Surrogate-model predictions

At the surrogate HSE06 level, the C_O-Sr_La complex in hexagonal La2O3 (space group P-3m1) (remark: shallow levels aren't counted) shows a +1/0 ionization level above the VBM of 3.21 eV. According to ML-estimated HSE06, the Cu_Ga-Zr_Ga complex in zinc-blende GaAs (space group F-43m) has a binding energy (positive if they attract) (Fermi level at mid-gap) of 0.64 eV.